Estimates for ideal, clean interfaces

| Formula | Method | Remark | Work of separation [J/m²] |
|---|---|---|---|
| P4/mmm MnPd(110) on Pnma Sr3SiO(001) | surrogate r2SCAN+rVV10 | this method failed a lab check: work of separation | 1.4 |
| YPd$_{3}$ (111) with a tetragonal MoO$_{2}$ (101) overlayer | surrogate r2SCAN+rVV10 | - | 2.5 |
| FeAl$_{6}$ (001) with a Sc$_{2}$C (0001) overlayer | surrogate r2SCAN+rVV10 | - | 2.8 |
| YN (100) with an YCu$_{5}$ (10$\bar{1}$0) overlayer | surrogate r2SCAN+rVV10 | this method failed a lab check: work of separation | 1.5 |
| AlGaN$_{2}$ (100) [wurtzite (11-20)] with a LaRhO$_{3}$ (110) overlayer | surrogate r2SCAN+rVV10 | - | 2.1 |
| Hf (10$\bar{1}$1) with a Ni$_{3}$N (11$\bar{2}$1) overlayer | surrogate r2SCAN+rVV10 | - | 5.9 |
| hexagonal MoTe$_{2}$ (0001) with a CaAg (010) overlayer | surrogate r2SCAN+rVV10 | this method failed a lab check: work of separation | 0.8 |
| monoclinic MoO$_{2}$ (10$\bar{1}$) with a ScPt$_{3}$ (110) overlayer | surrogate r2SCAN+rVV10 | - | 2 |
| Ga (010) on top of anatase-structured TiO$_{2}$ (001) | surrogate r2SCAN+rVV10 | this method failed a lab check: a work of adhesion's change between two substrates | 0.7 |
| P4/mmm CuAu(001) on P42/mnm SnO2(110) | surrogate r2SCAN+rVV10 | this method failed a lab check: work of separation | 1.9 |
| Fm-3m Rh(100) on I-42d CuGaS2(110) | surrogate r2SCAN+rVV10 | this method failed a lab check: work of separation | 2.5 |
| BaZrO$_{3}$ (100) with a tetragonal PbTiO$_{3}$ (210) overlayer | surrogate r2SCAN+rVV10 | - | 1.8 |
| TiGe$_{2}$ (111) with a TaO$_{2}$ (100) overlayer | surrogate r2SCAN+rVV10 | - | 1.2 |
| UO$_{3}$ (100) with a Cu$_{2}$ZnSnSe$_{4}$ (001) overlayer | surrogate r2SCAN+rVV10 | - | 0.8 |
| I4/mmm TiH2(101) on P63mc GaN(10-10) | surrogate r2SCAN+rVV10 | this method failed a lab check: work of separation | 2.5 |
| cubic Mo3Ga (110) on an orthorhombic Ag2BaSnSe4 (001) substrate | surrogate r2SCAN+rVV10 | this method failed a lab check: work of separation | 2.6 |
| Cu$_{2}$GeTe$_{3}$ (010) with a CoGa$_{3}$ (001) overlayer | surrogate r2SCAN+rVV10 | - | 1.3 |
| TaNi$_{3}$ (001) with a CuAl$_{2}$ (110) overlayer | surrogate r2SCAN+rVV10 | - | 4.1 |
| Im-3m Cr(100) on Fm-3m LiF(100) | surrogate r2SCAN+rVV10 | this method failed a lab check: work of separation | 0.8 |
| PbClF (001) with a Ti$_{5}$Te$_{4}$ (110) overlayer | surrogate r2SCAN+rVV10 | this method failed a lab check: work of separation | 0.3 |
| Fe (110) on top of RuO$_{2}$ (110) | surrogate r2SCAN+rVV10 | this method has passed no lab check, and failed one on pairs that react | 3.6 |
| Sr$_{2}$ZnN$_{2}$ (001) with a tetragonal YSi$_{2}$ (001) overlayer | surrogate r2SCAN+rVV10 | this method failed a lab check: work of separation | 1.8 |
| P63/mmc NiSb(10-11) on Fm-3m Fe3Al(100) | surrogate r2SCAN+rVV10 | - | 3.5 |
| Pt (001) on top of Mo$_{2}$N (101) | surrogate r2SCAN+rVV10 | this method has passed no lab check, and failed one on pairs that react | 4 |
| MgB$_{2}$ (10$\bar{1}$1) with a hexagonal Co (10$\bar{1}$1) overlayer | surrogate r2SCAN+rVV10 | - | 3.5 |
| LiTl (110) with a ZrTe$_{2}$ (0001) overlayer | surrogate r2SCAN+rVV10 | - | 0.8 |
| Fm-3m ThN(110) on I23 Bi12GeO20(110) | surrogate r2SCAN+rVV10 | this method failed a lab check: work of separation | 3.1 |
| I4/mmm SrGa4(112) on Fm-3m Co2FeGa(100) | surrogate r2SCAN+rVV10 | - | 2.9 |
| TiH$_{2}$ (101) with a V$_{3}$B$_{2}$ (201) overlayer | surrogate r2SCAN+rVV10 | - | 3.5 |
| RhTe (10$\bar{1}$0) with a Pt$_{3}$Si (10$\bar{1}$) overlayer | surrogate r2SCAN+rVV10 | - | 1.9 |
| Im-3m V(100) on P4/mmm PdHg(101) | surrogate r2SCAN+rVV10 | - | 3.2 |
| Pd (111) with a ScAl$_{3}$ (110) overlayer | surrogate r2SCAN+rVV10 | - | 4.3 |